| crystal | space group | system | theory | remark | result |
|---|---|---|---|---|---|
| ordered Cs<sub>0.75</sub>K<sub>0.25</sub>SnP | P6<sub>3</sub>mc | - | ML-r2SCAN | without LO-TO splitting | highest phonon wavenumber at q = 0 (without LO–TO splitting) 325 cm⁻¹ |
| InAsP (P fraction 0.625)/CdMgSe (Cd fraction 0.5625), strained to InP (110) | - | - | ML-HSE06 with spin–orbit coupling | this method failed a lab check | CBO (second layer − the first layer) 0.3 eV |
| amorphous Nb-Ta-Ge-O (cation ratio Nb:Ta:Ge = 35:34:31) | - | - | ML-r2SCAN | a learned potential made the glass | static dielectric constant ε<sub>0</sub> 14 |
| Ta<sub>4</sub>Nb<sub>2</sub>VCoRu | Pmmm | - | ML-r2SCAN | - | K<sub>0</sub> 212 GPa |
| NbRh | Pm-3m | - | ML-HSE06 | - | predicted electronic band gap 0.0 eV |
| PSe2F | P-42m | at 300 K | ML-r2SCAN+rVV10 | - | lattice contribution to thermal conductivity in the isotopically pure limit 1.8 W/mK |
| Ba<sub>4</sub>CuGa<sub>3</sub> | Pmm2 | (010) face | ML-r2SCAN+rVV10 | - | WF 2.2 eV |
| Rb2Y2CdNiF12 | P-31c | - | ML-r2SCAN+rVV10 | - | heat of formation -3.4 eV per atom |
| C<sub>12</sub>H<sub>26</sub>Cl<sub>4</sub>N<sub>2</sub>O<sub>2</sub>Pt | P-1 | (001) face | ML-r2SCAN+rVV10 | - | surface energy per unit area 0.1 J/m^2 |
| Sr<sub>6</sub>ZnZr(GaO<sub>3</sub>)<sub>6</sub> | R-3 | Be<sub>Sr</sub> defect, growth conditions most conducive to defect formation | ML-r2SCAN with HSE06 band edges | further charges may be stable | formation energy with the Fermi level at midgap 1.9 eV |
| ZnCdSe (Zn fraction 0.4375)/Cd<sub>0.6875</sub>Mg<sub>0.3125</sub>S<sub>0.875</sub>Se<sub>0.125</sub>, strained to Zn<sub>0.375</sub>Cd<sub>0.625</sub>Se (001) | - | - | ML-HSE06 with spin–orbit coupling | this method failed a lab check | CBO (second layer − the first layer) 0.2 eV |
| InGaSb (In fraction 0.9375)/AlAsSb (Sb fraction 0.75), strained to In<sub>0.8125</sub>Al<sub>0.1875</sub>Sb (001) | - | - | ML-HSE06 with spin–orbit coupling | this method failed a lab check | CBO (second layer − the first layer) 0.4 eV |
| N2Se2OF | Pbca | - | ML-HSE06+D3 | - | heat of formation -0.1 eV per atom |
| Ti<sub>5</sub>Si | Cmmm | - | ML-r2SCAN | - | ħω_p 2.2 eV |
| Li<sub>3</sub>Mg<sub>2</sub>Be<sub>2</sub>Al<sub>3</sub>S<sub>10</sub> | I-42d | (110) face | ML-r2SCAN | - | VBM depth below vacuum 6.4 eV |
| NaCl-type GdTe | - | (111) face | ML-r2SCAN+rVV10 | - | surface energy per unit area 1.0 J/m^2 |